formula; functional; n-type SBH [eV]
Pd (001) on an AlN (112̄0) substrate; ML-r2SCAN+rVV10 with HSE06 band edges; 3.46
K (110) on a corundum-structured In₂O₃ (112̄0) substrate; ML-r2SCAN+rVV10 with HSE06 band edges; -0.74
La(111) on SnO2(100) (rutile structure); ML-r2SCAN+rVV10 with HSE06 band edges; -0.64
Cu(001) on Li3PO4(010) (lithiophosphate structure); ML-r2SCAN+rVV10 with HSE06 band edges; 4.13